Estimated by a model fitted to DFT

- PbI2(0001) (P63mc) with a MoP2(010) (Cmc21) overlayer: estimated r2SCAN+rVV10 (remark: this method failed a lab check: work of separation) work of separation 0.2 J/m²